# Learned estimates of DFT results (not first-principles results)

[ML-r2SCAN meta-GGA] RhFe3P2 [C2/m]: interband imaginary permittivity ε″ at 1.25 eV = 32.7
[ML-r2SCAN meta-GGA] hexagonal BaAu4Al6 [P-6m2, hexagonal]: interband imaginary permittivity ε″ at 1.25 eV = 36.0
[ML-r2SCAN meta-GGA] tetragonal La4FeCo2NiSi4 [P-42m, tetragonal]: interband imaginary permittivity ε″ at 1.25 eV = 26.0
[ML-r2SCAN meta-GGA] monoclinic Zr5Ga2 [C2/c, monoclinic]: interband imaginary permittivity ε″ at 1.25 eV = 32.3
[ML-r2SCAN meta-GGA] hexagonal BaAg4Mo6 [P-6m2, hexagonal]: interband imaginary permittivity ε″ at 1.25 eV = 38.3
[ML-r2SCAN meta-GGA] hexagonal CaAlAu [P-62m, hexagonal]: interband imaginary permittivity ε″ at 1.25 eV = 23.7
[ML-r2SCAN meta-GGA] hexagonal K4Yb(BO3)2 [P-62c, hexagonal]: interband imaginary permittivity ε″ at 1.25 eV = 0.497
[ML-r2SCAN meta-GGA] Np3Pd8Sb4 [Fm-3m]: interband imaginary permittivity ε″ at 1.25 eV = 22.9